Estimated by a model fitted to DFT

1. antiperovskite Sr$_3$BiN(110)/HfO$_2$(010) [Pbca] interface: ML-r2SCAN+rVV10 work per unit area to separate the interface into two free surfaces 1.1 J m⁻²